Read every value below as a machine-learned estimate of what the stated method would give, not as a calculation or measurement. Some random noise has been added.

In the case of Au(111) on MgWO4(010) (wolframite structure) with 5.1 atoms/nm² of S trapped beneath the film (remark: this method failed a lab check: a work of adhesion's change between two substrates), the relaxed work of separation from surrogate r2SCAN+rVV10 is about 0.34 J/m².
[surrogate r2SCAN] The minimum segregation energy (interface minus semiconductor interior, at the most favourable site) for Zr at an interstitial site placed at the Li-on-Si(001) interface (remark: an idealized interface) is about -0.6 eV.
Modelling TiN(001) deposited over Cl at 0.25 monolayer coverage on SiC(110) (zinc blende structure) (remark: this method failed its lab check) with surrogate r2SCAN+rVV10, one finds that the interfacial work of separation is 1.09 J/m².
If you need the work of separation after relaxation for Ru(0001) on B-ended aluminium diboride-type VB2(0001) with 7.4e14 N atoms per square centimetre where the two meet (remark: not checked against measurements), surrogate r2SCAN gives 2.12 J/m2.
The table lists the surrogate r2SCAN segregation energy for substitutional Se sitting between the TiOs (relaxed from COD 1537945) film and the Si(111) surface (remark: an idealized interface) as -2.1 eV.
The value we adopt for the surrogate HSE06 total binding energy of a complex of one vacancy and one P and two Sb on adjoining lattice sites in silicon (remark: all defects neutral) is about 5.2 eV.
With exchange and correlation described by surrogate HSE06, the pairwise binding energy for SiGe (F-43m) with the H_Ge substitutional defect sitting right next to Ag occupying one Ge site (remark: all defects neutral) is 1.6 eV.
Estimated pair binding energy (energy of the isolated neutral defects minus that of the neutral pair) for SiGe, ordered as zinc blende (the real alloy is random) with the Cu-on-Si substitution sitting right next to a single La atom replacing Ge (surrogate HSE06): about 2.1 eV.
When Tl(0001) on ζ-Fe2N-type W2C(101) with B at 1/2 monolayer coverage between them (remark: this method has passed no lab check, and failed one on pairs that react) is treated with surrogate r2SCAN+rVV10, the impurity-modified work of separation is about 1.22 J/m2.
If surrogate HSE06 is used for the Sb-on-O substitution directly beside a single Bi atom replacing Al in α-Al2O3 (remark: all defects neutral), the resulting pairwise binding energy is 4.4 eV.
The surrogate r2SCAN functional places the interfacial work of separation for a layer of Cd(0001) on a substrate of β-YF3-type YF3(010) with an amount of C equivalent to 3/4 ML sandwiched between them (remark: not checked against measurements) at 0.2 J/m2.
Question: For Si (Fd-3m) with interstitial Li sitting right next to the Ag-on-Si substitution (remark: all defects neutral), what is the binding energy in surrogate HSE06? Answer: about 1.5 eV.
Note on Tl(0001)/MgB2(10-11) (aluminium diboride structure) with a sheet density of 4.9e14 Mn atoms per cm² between film and substrate (remark: this method has passed no lab check, and failed one on pairs that react): relaxed separation work (lower of the values for leaving the impurity on the film or on the substrate) with surrogate r2SCAN+rVV10 is about 1.9 J/m².
In surrogate r2SCAN, the separation energy per unit area (after relaxation, impurity kept on the side that minimizes the energy) associated with Ta(110) on N-ended ε-Fe2N-type Ta2N(11-21) with 12.7 C atoms per square nanometre where the two meet (remark: not checked against measurements) is about 1.48 J/m².
In surrogate HSE06, the binding energy (drop in energy from two distant neutral defects to one neutral pair) associated with Ca on the Si sublattice directly beside the B-on-Si substitution in silicon is about 1.1 eV.
Surrogate r2SCAN | a film of Sr(001) on Ti-ended aluminium diboride-type TiB2(0001) with Cl at 10.8 atoms per nm² at the interface (remark: not checked against measurements) | relaxed adhesion energy (work per area to split the interface, minimized over which surface keeps the impurity) | about 0.9 J/m²
